| Formula | Symmetry | System | Method | Remark | Result |
|---|---|---|---|---|---|
| Ca(001) on YVO4(100) (zircon structure) | - | - | ML-r²SCAN+rVV10 with HSE06 band edges | - | electron injection barrier 0.15 eV |
| Co<sub>3</sub>NaSe<sub>3</sub> | P6<sub>3</sub>/m, No. 176 | - | ML-r²SCAN | - | r2SCAN-BTE orientationally averaged lattice thermal conductivity at 300 K in the isotopically pure limit 1.67 W/(m K) |
| ordered In<sub>0.8125</sub>Ga<sub>0.1875</sub> | P4/mmm, No. 123 | - | ML-r²SCAN | - | rigidity modulus 5.3 GPa |
| Bi<sub>2</sub>Te<sub>3</sub>(0001) (R-3m) with a TlAgTe(001) (Pnma) overlayer | - | - | ML-r²SCAN+rVV10 with HSE06 band edges | - | valence-band offset (TlAgTe minus Bi<sub>2</sub>Te<sub>3</sub>) 0.72 eV |
| NaCdAs | F-43m | at 300 K | ML-r²SCAN | - | κ<sub>lat</sub> without phonon-isotope scattering 2.98 W/(m K) |
| PoTeSe | P21/m | (100) surface | ML-r²SCAN | - | ΔE_S* (r2SCAN) 0.78 eV |
| Si0.6875Ge0.3125/Al0.1875Ga0.8125P0.5Sb0.5 on Si0.3125Ge0.6875(001) | - | - | ML-HSE06+SOC | this method failed a lab check | valence-band offset (Si<sub>0.6875</sub>Ge<sub>0.3125</sub> minus Al<sub>0.1875</sub>Ga<sub>0.8125</sub>P<sub>0.5</sub>Sb<sub>0.5</sub>) -0.32 eV |
| monoclinic Al1 La1 Na2 Te4 | P2/m, monoclinic | - | ML-r²SCAN+rVV10 | - | electron effective mass m* 0.37 m₀ |
| InSiPSe | P6<sub>3</sub>mc, No. 186 | - | ML-r²SCAN | - | ε<sub>elec</sub> from r2SCAN 8.4 |
| Ga3Ge3Ru4 | C2/c | - | ML-r²SCAN | - | bulk modulus K 172 GPa |
| amorphous SiO<sub>2</sub>/HfO<sub>2</sub> with a dipole layer of Tm oxide | - | - | ML-r²SCAN | a learned potential made the glass; this method failed a lab check; the HfO2 is largely crystalline | ΔV<sub>T</sub> -0.244 V |
| Al<sub>4</sub>Pd<sub>5</sub> | P2<sub>1</sub>/m, No. 11 | (110) facet | ML-r²SCAN | - | E<sub>vac</sub> − E<sub>F</sub> 4.62 eV |
| non-crystalline Ga<sub>2</sub>O<sub>3</sub>-SnO<sub>2</sub> (molar ratio 60:40) | - | - | ML-r²SCAN+rVV10 | a learned potential made the glass | formation energy per atom -1.92 eV per atom |
| LaLuO<sub>3</sub>(001) (Pnma) with a Ge(110) (Fd-3m) overlayer | - | - | ML-r²SCAN+rVV10 with HSE06 band edges | - | valence-band offset (Ge minus LaLuO<sub>3</sub>) 3.35 eV |
| non-crystalline As<sub>56</sub>In<sub>22</sub>S<sub>15</sub>Se<sub>7</sub> | - | - | ML-r²SCAN+rVV10 | a learned potential made the glass | volumetric mass density 5.09 g/cc |
| TiPt<sub>8</sub> on top of GaAs(100) | - | - | ML-r²SCAN with HSE06 band edges | this method failed a lab check | electron injection barrier 0.67 eV |
| non-crystalline Si<sub>0.83</sub>Y<sub>0.12</sub>La<sub>0.05</sub>O<sub>1.42</sub>N<sub>0.33</sub> | - | - | ML-HSE06 | a learned potential made the glass | estimated E<sub>gap</sub> (incl. tail states) 4.79 eV |
| Al<sub>2</sub>Mg<sub>2</sub>Te<sub>4</sub>S | P-3m1, No. 164 | - | ML-r²SCAN+rVV10 | - | r2SCAN-BTE orientationally averaged lattice thermal conductivity at 300 K in the isotopically pure limit 2.69 W/(m K) |
| Au<sub>4</sub>Rh<sub>10</sub>InY<sub>5</sub>Li<sub>14</sub> | F-43m, No. 216 | - | ML-r²SCAN | - | ħω_p 3.42 eV |
| Be<sub>7</sub>Mg<sub>2</sub>Ca<sub>2</sub>S<sub>11</sub> | Immm, No. 71 | - | ML-HSE06 | - | high-frequency dielectric constant 4.85 |
| YLuO<sub>3</sub>/La<sub>0.5</sub>Bi<sub>0.5</sub>Al<sub>0.25</sub>Sc<sub>0.75</sub>O<sub>3</sub> interface, strained to KNbO<sub>3</sub> (001) | - | - | an ML model of a dielectric-dependent hybrid+SOC | this method failed a lab check | conduction-band offset (La<sub>0.5</sub>Bi<sub>0.5</sub>Al<sub>0.25</sub>Sc<sub>0.75</sub>O<sub>3</sub> minus YLuO<sub>3</sub>) -2.21 eV |
| PdRu<sub>2</sub>As | P4/mmm, No. 123 | - | ML-r²SCAN | - | formation enthalpy -0.02 eV per atom |
| InAs | F-43m | Mg on In's site | ML-HSE06 | further charges may be stable | acceptor ionization energy (-/0) 0.02 eV |
| non-crystalline Si<sub>0.7</sub>Mg<sub>0.3</sub>O<sub>1.28</sub>N<sub>0.28</sub> | - | - | ML-r²SCAN | a learned potential made the glass | static relative permittivity 6.62 |
| Ir<sub>2</sub>VTi | Cmcm, No. 63 | (110) facet | ML-r²SCAN | - | ΔE_O* (r2SCAN) -1.77 eV |
| IrLaO<sub>4</sub> | Pmmm, No. 47 | (201) facet | an ML model of the study of adsorption in HSE06+D4 (starting from r²SCAN's structures) | - | HSE06-D4 E<sub>ad</sub> of H -1.61 eV |
| AuCu on AlN(10-10) | - | - | ML-r²SCAN with HSE06 band edges | this method failed a lab check | electron injection barrier 3.19 eV |
| Zr12In6IrW | P1 | - | ML-r²SCAN | - | ħω_p 1.91 eV |
| InRhBr6 | C2 | - | ML-r²SCAN+rVV10 | - | electron effective mass m* 2.21 m₀ |
| a-W<sub>83</sub>Zr<sub>17</sub> | - | - | ML-r²SCAN | a learned potential made the glass; the modulus is about 15% above a fully relaxed glass's | tensile modulus 176 GPa |
| Al(001) coating on LiTaO<sub>3</sub>(10−10) | - | - | ML-r²SCAN+rVV10 with HSE06 band edges | - | electron injection barrier 0.65 eV |
| Sc<sub>3</sub>NiO<sub>6</sub> | P-1, No. 2 | (001) facet | ML-r²SCAN | - | ionization potential 5.93 eV |